Estimates for ideal, clean interfaces

crystal & method & remark & work of separation [J/m2] \\
\hline
cubic Ta(100) with an orthorhombic Ni$_3$B(001) overlayer & ML-predicted r2SCAN+rVV10 & - & 5.77 \\
I4/mcm CuAl2(110) on I-42m Ag2BaGeS4(110) & ML-predicted r2SCAN+rVV10 & this method failed a lab check: work of separation & 1.32 \\
trigonal GaAsO$_4$(0001) with a hexagonal WC(11-20) overlayer & ML-predicted r2SCAN+rVV10 & this method failed a lab check: work of separation & 2.23 \\
cubic ScAl$_3$(110) with a hexagonal MoC(11-20) overlayer & ML-predicted r2SCAN+rVV10 & - & 3.17 \\
rhombohedral CuRhO$_2$(10-14) with an orthorhombic HfGe$_2$(001) overlayer & ML-predicted r2SCAN+rVV10 & this method failed a lab check: work of separation & 2.74 \\
hexagonal CuI(0001)B with a trigonal Ni$_2$In$_3$(0001) overlayer & ML-predicted r2SCAN+rVV10 & this method failed a lab check: work of separation & 0.32 \\
tetragonal CaGeN$_2$(100) with a tetragonal NbPd$_3$(112) overlayer & ML-predicted r2SCAN+rVV10 & this method failed a lab check: work of separation & 3.08 \\
rhombohedral Bi$_4$Te$_3$(10-14) with a cubic InAs(111)A overlayer & ML-predicted r2SCAN+rVV10 & - & 0.95 \\
Cmcm LaRh(010) on P6/mmm TiB2(0001) & ML-predicted r2SCAN+rVV10 & - & 3.16 \\
tetragonal YVO$_4$(100) with a monoclinic TaSe$_3$(10-1) overlayer & ML-predicted r2SCAN+rVV10 & this method failed a lab check: work of separation & 0.27 \\
cubic MgRh$_2$O$_4$(100) with a cubic YNiSb(100) overlayer & ML-predicted r2SCAN+rVV10 & - & 3.97 \\
trigonal TiS$_2$(0001) with a tetragonal Cu$_2$HgSiTe$_4$(001) overlayer & ML-predicted r2SCAN+rVV10 & - & 0.44 \\
cubic LaRu$_2$(111) with a cubic CoAl(100) overlayer & ML-predicted r2SCAN+rVV10 & - & 3.7 \\
cubic Cu$_3$TaSe$_4$(110) with a tetragonal NbIr(100) overlayer & ML-predicted r2SCAN+rVV10 & this method failed a lab check: work of separation & 2.32 \\
hexagonal TlInS$_2$(0001) with a trigonal Pr$_2$O$_3$(0001) overlayer & ML-predicted r2SCAN+rVV10 & - & 0.33 \\
P63/m Nb3Se4(10-10) on Pa-3 MgTe2(110) & ML-predicted r2SCAN+rVV10 & this method failed a lab check: work of separation & 1.2 \\